Formula & Functional & Remark & Result \\
\hline
a-Mg0.46Sn0.22W0.22In0.1O1.71 & ML-r2SCAN+rVV10 & a learned potential made the glass & tensile modulus 100 GPa \\
InGaAs2 (001)/Mg3La interface & ML-r2SCAN with HSE06 band edges & this method failed a lab check & Φ_Bn -0.4 eV \\